Within ML-DFT (r2SCAN), FrAgCeBr$_6$ in P$\bar{3}$1c is found to have a r2SCAN band gap without spin-orbit coupling of 0.82 eV.